Machine-learning estimates for materials that may not exist

We ran ML-DD-RSH-CAM on the point defect Al_Na in Na7BaPO10 (Cm, No. 8) (remark: further charges may be stable) and found that its transition level above valence band (0/-1) is 6.93 eV.
When F on Se's site in Sr2Si2Se5 (P21/c) is calculated with ML-HSE06 hybrid DFT (remark: further charges may be stable), the transition level above valence band (0/-1) is 2.02 eV.